Estimates, from a fitted model

# ML-estimated bandgap [electron volts]; ML-estimated formation enthalpy per atom [eV per atom]; ML-estimated tensile modulus [GPa]; ML-estimated thermal conductivity κ [W/m·K]
Zn0.99Mn0.01S | 3.7 -1.05 86 16
AlPSe₄Tl₂ | 1.9 -0.52 22.9 0.40
F0.1Cl0.9 | 3.4 -0.24 10.0 1.0
LiAl₀.₄₂In₀.₅₈Te₂ | 2.1 -0.75 31.4 2.4
Mg0.97Cu0.08Ga1.9O4 | 4.0 -2.50 218 9
AgHgPS₄ | 2.4 -0.31 41.8 0.58
P3̄m1 Mg₃Ge₀.₄₁Bi₁.₅₉ | 0.08 -0.33 42.1 1.3
Br₉K₃Sb₂ | 2.5 -1.23 17.1 0.41
Gd2Au5Br21 | 2.0 -0.71 15.1 0.56
Cr₂NbO₁₀Sb₂ | 2.5 -2.18 252 5.1
Tl7Te3I3Cl18 | 2.2 -0.81 21.3 0.36
K4SnSe4 | 2.3 -1.20 18.8 0.8
Rb0.7Li0.3H6ClO7 | 7.3 -0.88 20.6 0.9
Bi0.16Y1.84O3 | 4.5 -3.66 169 4.0
P6₃mc Hg₀.₈Zn₀.₂Se | 0.46 -0.34 43.9 0.78
Pnn2 Cs2Be2Si2O7 | 6.9 -2.95 93 2.1